Estimates, from a fitted model

K₂UMn₃Se₆ | ML-estimated volume per atom | 28.0 Å³